# Machine-learning estimates for known or invented materials

Calculations on ordered Mg$_{0.25}$Hg$_{0.75}$S (Pm, no. 6) with ML-HSE06 yield a predicted VBM–CBM gap of 1.29 eV. Calculations on CK$_3$NaO$_3$SSe (P3, no. 143) with ML-HSEsol yield a predicted VBM–CBM gap of 2.87 eV. Calculations on Ag$_{15}$F$_{25}$OTc$_2$ (R$\bar{3}$, no. 148) with ML-HSE06 yield a predicted VBM–CBM gap of 0.27 eV. Calculations on OsS$_6$V$_2$ (P6$_3$/mcm, no. 193) with ML-HSE06 yield a predicted VBM–CBM gap of 0.69 eV. Calculations on LiCaRhF6 (I-4) with ML-HSE06 yield a predicted VBM–CBM gap of 4.38 eV. With ML-DD-r2SCANH with spin-orbit coupling, we obtain for AsBaNbO$_6$ (P2$_1$/c, no. 14) a predicted VBM–CBM gap of 6.47 eV. Calculations on C3H15Cl3MnNO3P (P21) with ML-HSE06 yield a predicted VBM–CBM gap of 5.77 eV. With ML-HSE06, we obtain for C$_2$H$_2$Rb$_2$N$_{10}$ (P2$_1$2$_1$2$_1$, no. 19) a predicted VBM–CBM gap of 5.44 eV. Calculations on LiSrMgAlSiN4 (P42) with ML-HSE06 yield a predicted VBM–CBM gap of 4.05 eV. With ML-HSE06, we obtain for AlLiRb$_2$Sb$_2$ (Ibam, no. 72) a predicted VBM–CBM gap of 1.64 eV. With ML-HSE06, we obtain for Hf$_6$H$_9$C$_6$N$_3$O (C2/m, no. 12) a predicted VBM–CBM gap of 1.34 eV. Calculations on F$_6$HfI$_2$NbPbS (P$\bar{1}$, no. 2) with ML-HSE06 yield a predicted VBM–CBM gap of 2.00 eV. With ML-HSE06, we obtain for La2ZrH3SI2F3 (P-1) a predicted VBM–CBM gap of 3.24 eV. With ML-HSE06, we obtain for NiMnSiO4 (Imma) a predicted VBM–CBM gap of 3.29 eV. Calculations on AcK$_2$S$_4$Y (P2/m, no. 10) with ML-HSE06 yield a predicted VBM–CBM gap of 3.40 eV. With ML-HSE06, we obtain for ordered CaSnSe$_{1.5}$S$_{1.5}$ (I4/mmm, no. 139) a predicted VBM–CBM gap of 0.21 eV. With ML-HSE06, we obtain for Ba3Sb2O6 (P-1) a predicted VBM–CBM gap of 3.84 eV. Calculations on AlBaSbSe$_4$ (Pnc2, no. 30) with ML-HSE06 yield a predicted VBM–CBM gap of 2.50 eV. Calculations on Ba$_3$O$_6$Tm$_2$ (I4/mmm, no. 139) with an ML model of an optimally tuned hybrid with spin-orbit coupling (remark: 4f levels left out) yield a predicted VBM–CBM gap of 4.56 eV. With ML-HSE06, we obtain for ordered Mg$_{0.5}$Zn$_{0.5}$SnO$_3$ (C2/c, no. 15) a predicted VBM–CBM gap of 3.09 eV. Calculations on C$_3$Fe$_5$O$_{23}$Ta$_2$ (Cmce, no. 64) with ML-HSE06 yield a predicted VBM–CBM gap of 2.54 eV. Calculations on AsKS$_2$ (R$\bar{3}$, no. 148) with ML-GW (G0W0 from r2SCAN) yield a predicted VBM–CBM gap of 3.64 eV. With ML-DD-RSH-CAM with spin-orbit coupling, we obtain for As$_7$Be$_3$Ca$_6$FrMn (P$\bar{1}$, no. 2) a predicted VBM–CBM gap of 1.46 eV. Calculations on Fe$_4$MgO$_8$Sr (P$\bar{3}$1m, no. 162) with ML-HSE06 yield a predicted VBM–CBM gap of 4.31 eV.